compound; space group; case; method; result
Cr2O5Pt; Cmcm, no. 63; at T = 300 K; ML-r2SCAN+U; lattice thermal conductivity κ_pure of isotopically pure material 39 W/m-K
Al2BeS4; Fd-3m, no. 227; at T = 300 K; ML-r2SCAN; lattice thermal conductivity κ_pure of isotopically pure material 15 W/m-K
B2BaO5Zn; C2, no. 5; at T = 300 K; ML-r2SCAN; lattice thermal conductivity κ_pure of isotopically pure material 2.6 W/m-K
Na9O7P; I4/m, no. 87; -; ML-r2SCAN; κL (avg., isotopically pure, 300 K, r2SCAN-BTE) 2.1 W/m-K
Cd10Cu4Ga5LiS20; P2, no. 3; at T = 300 K; ML-r2SCAN; lattice thermal conductivity κ_pure of isotopically pure material 3.1 W/m-K
Si2Te3; R-3, no. 148; -; ML-r2SCAN+rVV10; κL (avg., isotopically pure, 300 K, r2SCAN-BTE) 0.8 W/m-K
Ba2Hf3O8; C2/m, no. 12; at T = 300 K; ML-r2SCAN; lattice thermal conductivity κ_pure of isotopically pure material 5 W/m-K
Ga2N4SiZn; I-42m, no. 121; temperature: 300; ML-r2SCAN+rVV10; κL (avg., isotopically pure, 300 K, r2SCAN-BTE) 88 W/m-K
Be3Eu2Ga4O12; C2/m, no. 12; temperature: 300; ML-r2SCAN; κL (avg., isotopically pure, 300 K, r2SCAN-BTE) 6 W/m-K
Ga2In6Si5Te5; R3, no. 146; -; ML-r2SCAN+rVV10; κL (avg., isotopically pure, 300 K, r2SCAN-BTE) 5 W/m-K
Nd2Ta2O7Cl2; C2/m; -; ML-r2SCAN; κL (avg., isotopically pure, 300 K, r2SCAN-BTE) 7 W/m-K
Ca8PoS7; R-3m, no. 166; temperature: 300; ML-r2SCAN; κL (avg., isotopically pure, 300 K, r2SCAN-BTE) 6 W/m-K
GaNbO4; R-3; at 300 K; ML-r2SCAN+U; lattice thermal conductivity κ_pure of isotopically pure material 3 W/m-K
Al2Hg3S6; C2, no. 5; temperature: 300; ML-r2SCAN; κL (avg., isotopically pure, 300 K, r2SCAN-BTE) 0.7 W/m-K
Ge3O4; P4_2/mbc, no. 135; temperature: 300; ML-r2SCAN; κL (avg., isotopically pure, 300 K, r2SCAN-BTE) 10 W/m-K
O9Si3Sm2; P6_3/m, no. 176; at T = 300 K; ML-r2SCAN; lattice thermal conductivity κ_pure of isotopically pure material 2.9 W/m-K